These calculated values have been blurred a little, so none is exact

m-hafnium(IV) oxide, complex formed by Hf-site Si and a N interstitial by approximate HSE06 (remark: the host may rearrange around Si_Hf–N_i(-3)) -> transition level above valence band (-1/-3) 3.51 eV
4H-carborundum, complex formed by C-site N and a vacancy on the Si sublattice by approximate HSE06 (remark: N_C–v_Si can rearrange into a lower defect) -> transition level above valence band (-2/-3) 2.72 eV